| Crystal | Symmetry | Case | Theory | Remark | Result |
|---|---|---|---|---|---|
| NaInMo2O8 | P-1 | Li on Na's site | ML-r2SCAN with HSE06 band edges | further charges may be stable | (+/0) level relative to the valence band maximum 1.1 eV |
| tetragonal Sc<sub>2</sub>ZnAu<sub>3</sub> | P4/mmm | - | ML-r²SCAN | - | estimated energy band gap 0.0 eV |
| Ge impurity in Cu at T = 500 K | - | - | ML-r²SCAN | - | GB segregation free energy -0.4 eV |
| BaIrZr6 | P4/mmm | neutral Ba vacancy, Ba-rich | ML-r²SCAN | - | formation energy E<sub>f</sub> 1.6 eV |